A fitted model's guesses.

La$_{2}$IrPt$_{3}$Cd$_{4}$ (P$\bar{4}$m2) was studied in ML-DFT (r2SCAN), where its 550 nm reflectance equals 51 %.
K$_{2}$LaYO$_{4}$ (P2/m) was studied in ML-r²SCAN with spin–orbit coupling, where its VB spin splitting equals 0.0 meV.
the Sn$_{2}$Sb$_{2}$O$_{7}$ (001) surface (C2/m) was studied in ML-DFT (r2SCAN), where its occupied surface-state energy relative to the VBM equals 0.16 eV.
Within ML-DFT (r2SCAN), Ag$_{2}$OsO$_{3}$ (P2$_{1}$2$_{1}$2$_{1}$) is found to have a maximum longitudinal piezoelectric strain coefficient of 2 pC/N.